Machine-learning estimates, not calculations

We ran ML-predicted HSE06 on gold on the germanium site next to bismuth on the germanium site in Ge-I (remark: shallow levels aren't counted) and found that its location of ε(-1/-2) above the valence band edge is 0.71 eV. We ran ML-HSE06 on a complex of substitutional Cl on the O sublattice and an extra, interstitial Fe atom in monoclinic ZrO2 (remark: shallow levels aren't counted) and found that its location of ε(+5/+4) above the valence band edge is 0.11 eV. When a single As atom replacing C and a vacant C site side by side in 4H-SiC is calculated with estimated HSE06 (remark: shallow levels aren't counted), the (+2/+1) level measured from the valence band maximum is 1.09 eV. When Fe on the Be site paired with a Be vacancy [-3] in BeO in P63mc (wurtzite) is calculated with estimated r2SCAN, the migration barrier is 2.14 eV. When La on Zn's site next to P on Se's site in zinc-blende ZnSe is calculated with ML-HSE06, the binding energy for La_Zn(+1) + P_Se(-1) → La_Zn–P_Se(0) is 0.62 eV. We ran surrogate HSE06 on the F_i defect and one K atom in an interstitial position on neighbouring sites in wurtzite GaN in P63mc (remark: shallow levels aren't counted) and found that its ε(+2/+1) above the valence band maximum is 0.27 eV. When the first-neighbour pair formed by the Cu-on-Ga substitution and Mg occupying one Ga site in zinc-blende GaAs is calculated with ML-estimated HSE06, the energy gain upon Cu_Ga(-2) + Mg_Ga(-1) → Cu_Ga–Mg_Ga(-3) is -0.55 eV. When Cu on Ge's site next to Mg on Ge's site in rutile GeO2 in P42/mnm is calculated with surrogate HSE06, the binding energy evaluated at the conduction band's bottom is -2.12 eV.